All values below are estimates from a machine-learned model of what the named method would give, not calculations or measurements. Some random noise has been added.

The ML-predicted HSE06 data give the stepwise interstitial binding energy for Si (Fd-3m) containing a single Cr interstitial attached to a single S4V defect (remark: all defects neutral) as 0.13 eV.
Checked the ML-predicted HSE06 neutral-state binding energy for the first-neighbour pair formed by interstitial S and substitutional Cu on the Ge site in SiGe, ordered as zinc blende (the real alloy is random) and got 1.54 eV.
The ML-predicted HSE06 result for the interstitial-to-cluster binding energy of a single Cr interstitial bound to the Se2V complex in silicon (remark: all defects neutral) is 1.9 eV.
As for Zn at a site normally held by Si adjacent to the Ca-on-Si substitution in silicon (remark: all defects neutral), the defect-defect binding energy with ML-predicted HSE06 comes out at 1.74 eV.
Based on ML-predicted HSE06, the pair binding strength (energy by which the neutral pair lies below its separate neutral constituents) for germanium with a single vanadium interstitial sitting right next to a single Zn atom replacing Ge is estimated at 1.8 eV.
The predicted pair binding energy for an interstitial Pd atom with the Mn-on-Si substitution as its nearest neighbour in SiGe, ordered as zinc blende (the real alloy is random) (remark: all defects neutral), using ML-predicted HSE06, is 1.8 eV.
The entry for germanium with substitutional Zr on the Ge site sitting right next to one Au atom in place of a host Ge atom (remark: all defects neutral) records the ML-predicted HSE06 defect-pair binding energy as 0.9 eV.
With the ML-predicted HSE06 functional, the binding energy of the added interstitial for a vacancy with two Mg on neighbouring lattice sites in Si (Fd-3m) after capturing a single Cu interstitial (remark: all defects neutral) works out to about 1.86 eV.
Q: What is the ML-predicted HSE06 pair stabilization energy (energy saved by combining two neutral defects into a neutral complex) for a pair of adjacent defects in Ge (Fd-3m) comprising Nb occupying one Ge site and the F_i defect? A: 2.2 eV.
Property: pair binding energy (energy of the isolated neutral defects minus that of the neutral pair); system: an interstitial Na atom directly beside substitutional S on the Ge site in SiGe, ordered as zinc blende (the real alloy is random); ML-predicted HSE06 value: about 0.6 eV.
[ML-predicted HSE06] The stepwise interstitial binding energy for Ge (Fd-3m) containing one Pd atom in an interstitial position attached to a complex of one vacancy and one Te on adjoining lattice sites (remark: all defects neutral) is 2.5 eV.
The value we adopt for the ML-predicted HSE06 pair dissociation energy (energy needed to split the neutral pair into isolated neutral defects) of a single Ru interstitial immediately neighbouring Au substituting for Si in Si (Fd-3m) is 1.4 eV.
We consider substitutional Y on the Si site adjacent to substitutional Ca on the Si site in silicon, for which the ML-predicted HSE06 binding energy (neutral pair relative to its separate neutral parts, positive if bound) is about 2.3 eV.
Based on ML-predicted HSE06, the vacancy-dopant cluster binding energy (amount by which the neutral cluster lies below all its isolated neutral parts) for a monovacancy with four N substituted in its first shell in Si is estimated at about 10.6 eV.
Based on ML-predicted HSE06, the pair binding energy (neutral charge states, negative if unbound) for Pt on a host lattice site in the first coordination shell of interstitial Au in Si (Fd-3m) is estimated at about 1.2 eV.
